Machine-learning estimates, not calculations

With ML-predicted HSE06, we obtain for C on O's site next to Cd on Si's site in α-quartz SiO2 (P3221) (remark: shallow levels aren't counted) a ε(+2/+1) − E_V of 2.51 eV.

With ML-estimated HSE06, we obtain for a single Li atom replacing Y paired with a single B atom replacing Y at nearest-neighbour distance in cubic Y2O3 (remark: shallow levels aren't counted) a transition level for -2/-3 relative to the VBM of 5.56 eV.

Calculations on chlorine on the oxygen site next to a copper interstitial in periclase (MgO) with surrogate HSE06 (remark: shallow levels aren't counted) yield a +2/0 level, VBM-referenced of 5.29 eV.

Calculations on Ni occupying one Si site and Be substituting for Si on neighbouring sites in 4H-SiC with estimated HSE06 (remark: shallow levels aren't counted) yield a +1/0 level relative to the VBM of 0.08 eV.

Calculations on substitutional Sb on the Ga site in the first coordination shell of an extra Ga atom between lattice sites in cubic GaAs with estimated HSE06 (remark: shallow levels aren't counted) yield a +2/+1 level relative to the VBM of 1.07 eV.

With ML-HSE06, we obtain for Be on Ge's site next to interstitial H in α-quartz GeO2 (remark: shallow levels aren't counted) a position of the +1/0 level above the VBM of 1.48 eV.

Calculations on Re in place of one Sn atom paired with a H_i interstitial in rutile SnO2 (P42/mnm) with ML-predicted HSE06 (remark: shallow levels aren't counted) yield a thermodynamic +3/+2 level above the valence band of 1.88 eV.

Calculations on Sc on Al's site next to interstitial Al in θ-Al2O3 with estimated HSE06 (remark: shallow levels aren't counted) yield a (+1/-1) level measured from the valence band maximum of 6.15 eV.

Calculations on the nearest-neighbour configuration of substitutional P on the Ga site and an interstitial Be atom in zinc-blende GaP (F-43m) with surrogate HSE06 (remark: shallow levels aren't counted) yield a thermodynamic 0/-2 level above the valence band of 2.12 eV.

Calculations on the Li_Hf-Si_O complex in HfO2 (Pca21) with surrogate HSE06 (remark: shallow levels aren't counted) yield a transition level above valence band (+1/-1) of 3.65 eV.

With ML-HSE06, we obtain for Ta on Al's site next to interstitial Ni in rhombohedral LaAlO3 (R-3c) (remark: shallow levels aren't counted) a transition level for +6/+5 relative to the VBM of 0.25 eV.

Calculations on the Sb_Al-Li_i complex in zinc-blende AlAs with estimated HSE06 (remark: shallow levels aren't counted) yield an energy of the +1/-1 transition above the valence band top of 2.03 eV.

Calculations on an empty Sc lattice site paired with Be at a site normally held by Sc at nearest-neighbour distance in cubic Sc2O3 (Ia-3) with estimated HSE06 (remark: shallow levels aren't counted) yield an energy of the -2/-4 transition above the valence band top of 2.28 eV.

Calculations on a complex of Ga substituting for O and one Ga atom in place of a host Zr atom at nearest-neighbour separation in monoclinic ZrO2 with surrogate HSE06 (remark: shallow levels aren't counted) yield a thermodynamic charge transition level (0/-1) from the valence band of 3.37 eV.

Calculations on W substituting for Al beside Se in place of one N atom in w-AlN with ML-estimated HSE06 (remark: shallow levels aren't counted) yield a ε(-1/-2) − E_V of 5.35 eV.

Calculations on Al on La's site next to Ca on La's site in hexagonal La2O3 with estimated HSE06 (remark: shallow levels aren't counted) yield a +1/0 level, VBM-referenced of 0.81 eV.

With ML-HSE06, we obtain for the Ga_Ge-Zn_Ge complex in germanium (remark: shallow levels aren't counted) a -1/-2 level, VBM-referenced of 0.27 eV.

With ML-HSE06, we obtain for a nearest-neighbor pair of the Ga vacancy and Y substituting for Ga in zinc-blende GaSb (remark: shallow levels aren't counted) a ε(-2/-3) referenced to the valence band edge of 0.44 eV.

Calculations on a single In atom replacing Zn directly beside the Fe_Zn substitutional defect in wurtzite ZnO (P63mc) with surrogate HSE06 (remark: shallow levels aren't counted) yield a ε(+2/+1) − E_V of 1.31 eV.

Calculations on gallium substituting for silicon next to a scandium atom occupying a silicon site in Si2N2O (Cmc21) with estimated HSE06 (remark: shallow levels aren't counted) yield a ε(+1/0) above the valence band maximum of 0.23 eV.

With ML-predicted HSE06, we obtain for Si on the N site next to Zn replacing a Si atom in β-Si3N4 (P63/m) (remark: shallow levels aren't counted) a +3/+2 charge-state transition energy above the VBM of 0.91 eV.

Calculations on W in place of one Ga atom paired with a H atom at an interstitial site in wurtzite GaN (P63mc) with ML-estimated HSE06 (remark: shallow levels aren't counted) yield a ε(+4/+3) referenced to the valence band edge of 0.8 eV.

With ML-predicted HSE06, we obtain for Nb on Ce's site next to interstitial F in fluorite CeO2 (remark: shallow levels aren't counted) a transition level above valence band (-1/-2) of 3.48 eV.

Calculations on Cl on Te's site next to interstitial Na in ZnTe (F-43m) with surrogate HSE06 (remark: shallow levels aren't counted) yield a ε(+2/0) above the valence band maximum of 1.39 eV.

With estimated HSE06, we obtain for B on Ga's site next to W on Zn's site in crystalline InGaZnO4, with Ga and Zn ordered in rows (remark: shallow levels aren't counted) a +2/+1 level relative to the VBM of 2.76 eV.

Calculations on As on the O sublattice in the first coordination shell of one Fe atom in place of a host Ga atom in β-Ga2O3 with surrogate HSE06 (remark: shallow levels aren't counted) yield a E(0/-1) − E_VBM of 2.86 eV.

Calculations on Li occupying one W site directly beside the W vacancy in tungstenite (WS2) (P63/mmc) with estimated HSE06 (remark: shallow levels aren't counted) yield a ε(-1/-2) above the valence band maximum of 0.8 eV.

Calculations on strontium in place of one beryllium atom paired with a V_O vacancy in wurtzite BeO with ML-HSE06 (remark: shallow levels aren't counted) yield a +2/+1 thermodynamic level (from VBM) of 4.35 eV.

With estimated HSE06, we obtain for the nearest-neighbour configuration of a single In atom replacing Hf and Re at a site normally held by Hf in HfZrO4 (Pc) (an ordered alloy) (remark: shallow levels aren't counted) a E(+2/+1) − E_VBM of 2.52 eV.

With ML-HSE06, we obtain for the K_i defect next to one F atom in place of a host P atom in zinc-blende InP (remark: shallow levels aren't counted) a ε(+1/0) − E_V of 1.33 eV.

Calculations on Re on Ti's site next to interstitial Co in antiferrodistortive SrTiO3 with surrogate HSE06 (remark: shallow levels aren't counted) yield a (+5/+4) level measured from the valence band maximum of 1.84 eV.

Calculations on substitutional Si on the Ti sublattice next to a N_i interstitial in rutile TiO2 (P42/mnm) with ML-predicted HSE06 (remark: shallow levels aren't counted) yield a ε(+3/+2) above the valence band maximum of 0.97 eV.